Calculated results with some random noise added

Q: What does approximate HSE06 give for Mg_Hf-Sn_Hf in monoclinic HfO2?
A: The binding energy (positive if they attract) (Fermi level at mid-gap) is 0.18 eV.

Q: What does approximate HSE06 give for In on Si's site next to Se on Si's site in diamond cubic Si in Fd-3m?
A: The binding energy (positive if they attract) (In_Si(-1) + Se_Si(+1) → In_Si–Se_Si(0)) is 1.01 eV.

Q: What does approximate HSE06 give for Ca_Ga-N_O in β-Ga2O3 in C2/m?
A: The binding energy (positive if they attract) (Ca_Ga(-1) + N_O(-1) → Ca_Ga–N_O(-2)) is -1.05 eV.

Q: What does approximate HSE06 give for Ta_Hf-H_i in ordered Hf0.5Zr0.5O2 in Pc (chemically ordered alloy)?
A: The binding energy (positive if they attract) (Ta_Hf(-1) + H_i(-1) → Ta_Hf–H_i(-2)) is 0.66 eV.

Q: What does approximate HSE06 give for F_O-Va_O in corundum (Al2O3)?
A: The binding energy (positive if they attract) (F_O(+1) + v_O(0) → F_O–v_O(+1)) is 0.24 eV.

Task: estimate the approximate HSE06 result for Mg_Ga-Be_i in GaN.
Answer: binding energy (positive if they attract) (Mg_Ga(-1) + Be_i(+2) → Mg_Ga–Be_i(+1)) 1.36 eV